These calculated values have been blurred a little, so none is exact

4H-SiC, substitutional P on the Si sublattice paired with a N_i interstitial by approximate HSE06 (remark: N_i can rearrange into a lower defect) -> binding energy (positive if they attract) (P_Si(+1) + N_i(-1) → P_Si–N_i(0)) 1.03 eV
hexagonal GaN, F in place of one N atom paired with a Ga vacancy by approximate HSE06 -> energy of the +2/+1 transition below the conduction band bottom 2.67 eV
monoclinic ZrO2, Cl substituting for O directly beside one N atom in place of a host O atom by approximate HSE06 (remark: at or just beyond a band edge in HSE06) -> -1/-2 charge-state transition energy above the VBM 5.33 eV
Sc2O3 (Ia-3), W(i) in charge state +6, bixbyite by approximate HSE06 (remark: r2SCAN's barrier changed by -1.05 eV from the smaller supercell to the larger, so it may not be converged in the cell's size; In r2SCAN a form with the displaced host atom further from the guest, or the host further rearranged, lies up to 1.3 eV below the lowest compact form) -> long-range migration barrier (in all three dimensions) 2.3 eV
diamond cubic Si (Fd-3m), substitutional Te on the Si sublattice next to a H interstitial by approximate HSE06 -> binding energy at E_F = the valence band's top 0.68 eV
HfSiO4 (I41/amd), nearest-neighbor pair of the O vacancy and a Si_Hf substitution by approximate HSE06 -> binding energy in the neutral charge state 0.4 eV
monoclinic HfO2, one La atom in place of a host Hf atom directly beside F substituting for O by approximate HSE06 (remark: the host may rearrange around F_O–La_Hf(+2); the host may rearrange around La_Hf(+2)) -> binding energy for E_F pinned at the host's own trapped hole's level 0.45 eV
α-Al2O3, O interstitial by approximate HSE06 -> transition level above valence band (+1/0) 1.47 eV
monoclinic Ga2O3, nearest-neighbor pair of substitutional Zr on the Ga sublattice and Ca replacing a Ga atom by approximate HSE06 -> binding energy with the Fermi level at mid-gap 0.57 eV
zinc-blende GaAs, selenium atom occupying an arsenic site next to substitutional selenium on the arsenic sublattice by approximate HSE06 (remark: the host may rearrange around Se_As–Se_As(0); at or just beyond a band edge in HSE06) -> (+2/0) level measured from the valence band maximum 0.62 eV
wurtzite ZnO, Zn vacancy beside Ag replacing a Zn atom by approximate HSE06 -> position of the +1/0 level above the VBM 0.41 eV
MgO (Fm-3m), F hopping via vacancies, rock-salt, on O's site, paired with a vacancy of O, charge +3 by approximate r2SCAN (remark: The guest and the vacancy have formal charges of one sign, so they may repel, and be kept together only by the definition) -> migration barrier (in all three dimensions) 1.53 eV